Surrogate-model predictions for possibly hypothetical materials:

compound  symmetry  method  remark  highest Γ-point phonon frequency [cm^-1]
O10Sn2Ti3  P-42_1m  ML-DFT-r2SCAN  without LO-TO splitting  827
Gd2SrZrO6  P21/c  ML-DFT-HSE06  without LO-TO splitting  687
BiCu2Pd  Pmmn  ML-DFT-r2SCAN  without LO-TO splitting  190
La4N2Te3  Pnma  ML-r²SCAN+rVV10  without LO-TO splitting  551
Cu2Sb2Sr  P4/nmm  ML-DFT-r2SCAN  without LO-TO splitting  189
GeNbO6Sc  Pbcn  ML-DFT-r2SCAN  without LO-TO splitting  833
Al4Lu3O12Y  P3  ML-r²SCAN+U  without LO-TO splitting  755
Ag2Se4W  I-42m  ML-r²SCAN+rVV10  without LO-TO splitting  286
Au3CsS3Si2Te3  P-3m1  ML-r²SCAN+rVV10  without LO-TO splitting  582
Ga3Hf5  P6_3/mcm  ML-DFT-r2SCAN  without LO-TO splitting  239
Ag3CrF8  C222  ML-r²SCAN+U  without LO-TO splitting  552
FrSbCl4  C2/m  ML-r²SCAN+rVV10  without LO-TO splitting  294
F4KLu  Cmcm  ML-DFT-r2SCAN  without LO-TO splitting  528
Al4P3Au21Se8  I4/mmm  ML-DFT-r2SCAN  without LO-TO splitting  406
InKS6Sn2  Cc  ML-HSEsol  without LO-TO splitting  386
CaCrCsF6  Imma  ML-r²SCAN+U+rVV10  without LO-TO splitting  604